ML estimates for real and hypothetical materials (not simulated directly):

[ML-DFT (r2SCAN)] film of crystalline Nb3Ti on amorphous HfSiO4 (remark: a learned potential made the glass; this method failed a lab check): gate electrode EWF = 4.03 eV
[ML-DFT (r2SCAN)] film of In3Lu on amorphous ZrO2 (remark: a learned potential made the glass; this method failed a lab check): gate electrode EWF = 3.68 eV
[ML-DFT (r2SCAN)] film of MoSi3 on amorphous HfO2 (remark: a learned potential made the glass; this method failed a lab check): gate electrode EWF = 3.87 eV
[ML-DFT (r2SCAN)] film of Sc3Au on amorphous Al2O3 (remark: a learned potential made the glass; this method failed a lab check): gate electrode EWF = 3.46 eV
[ML-DFT (r2SCAN)] W3Ti on amorphous HfSiO4 (remark: a learned potential made the glass; this method failed a lab check): gate electrode EWF = 4.09 eV
[ML-DFT (r2SCAN)] film of Au3Ga on amorphous SiO2 (remark: a learned potential made the glass; this method failed a lab check): gate electrode EWF = 4.45 eV
[ML-DFT (r2SCAN)] film of NiSi3 on amorphous HfSiO4 (remark: a learned potential made the glass; this method failed a lab check): gate electrode EWF = 4.29 eV
[ML-DFT (r2SCAN)] film of Ta3La on amorphous Al2O3 (remark: a learned potential made the glass; this method failed a lab check): gate electrode EWF = 3.41 eV
[ML-DFT (r2SCAN)] film of YBe on amorphous Al2O3 (remark: a learned potential made the glass; this method failed a lab check): gate electrode EWF = 3.40 eV
[ML-DFT (r2SCAN)] film of Zr3Os on amorphous Al2O3 (remark: a learned potential made the glass; this method failed a lab check): gate electrode EWF = 3.63 eV
[ML-DFT (r2SCAN)] film of Ir3Pb on amorphous Al2O3, with 7 interfacial O atoms per nm² (remark: a learned potential made the glass; this method failed a lab check): gate electrode EWF = 5.50 eV
[ML-DFT (r2SCAN)] film of largely disordered IrLu on amorphous ZrO2, with 2 interfacial O atoms per nm² (remark: a learned potential made the glass; this method failed a lab check): gate electrode EWF = 3.54 eV
[ML-DFT (r2SCAN)] film of CaTi on amorphous Al2O3 (remark: a learned potential made the glass; this method failed a lab check): gate electrode EWF = 3.27 eV
[ML-DFT (r2SCAN)] film of Cu3Al on amorphous ZrO2 (remark: a learned potential made the glass; this method failed a lab check): gate electrode EWF = 3.96 eV
[ML-DFT (r2SCAN)] film of YTi on amorphous ZrO2 (remark: a learned potential made the glass; this method failed a lab check): gate electrode EWF = 3.58 eV
[ML-DFT (r2SCAN)] Ru3Mo on amorphous SiO2 (remark: a learned potential made the glass; this method failed a lab check): gate electrode EWF = 4.30 eV